Estimates for ideal, clean interfaces

When indium (110) covered by PtSb (10-11) is calculated with estimated r²SCAN+rVV10, the work of separation W_sep is 1.92 J/m^2.
When lithium sulfide (111) covered by tantalum diarsenide (10-1) is calculated with estimated r²SCAN+rVV10 (remark: this method failed a lab check: work of separation), the work of separation W_sep is 0.37 J/m^2.
When niobium (110)/B-terminated hafnium diboride (0001) is calculated with estimated r²SCAN+rVV10 (remark: this method has passed no lab check, and failed one on pairs that react), the work of separation W_sep is 6.88 J/m^2.
We ran estimated r²SCAN+rVV10 on SrGa4 (112) covered by zirconium (10-11) and found that its work of separation W_sep is 2.5 J/m^2.
When I4/mmm VNi3(112) on P21/m NbSe3(10-1) is calculated with estimated r²SCAN+rVV10, the work of separation W_sep is 1.61 J/m^2.
We ran estimated r²SCAN+rVV10 on cadmium diarsenide (100) covered by indium (110) (remark: this method failed a lab check: work of separation) and found that its work of separation W_sep is 0.95 J/m^2.
When strontium metatantalate (001) covered by cobalt monosilicide (110) is calculated with estimated r²SCAN+rVV10 (remark: this method failed a lab check: work of separation), the work of separation W_sep is 1.08 J/m^2.
We ran estimated r²SCAN+rVV10 on PdCu3 (110) covered by cobalt monoboride (001) and found that its work of separation W_sep is 3.68 J/m^2.
When Fd-3m LaPt2(110) on F-43m ScPtSb(110) is calculated with estimated r²SCAN+rVV10 (remark: this method failed a lab check: work of separation), the work of separation W_sep is 2.27 J/m^2.
When BaNbO3 (100) covered by titanium carbide (100) is calculated with estimated r²SCAN+rVV10, the work of separation W_sep is 1.76 J/m^2.
When Li(110) on HfO2(111) (baddeleyite structure) is calculated with estimated r²SCAN+rVV10 (remark: this method failed a lab check: a work of adhesion's change between two substrates), the work of separation W_sep is 1.24 J/m^2.
When barium zincate (01-12) covered by beryllium (0001) is calculated with estimated r²SCAN+rVV10 (remark: this method failed a lab check: work of separation), the work of separation W_sep is 1.81 J/m^2.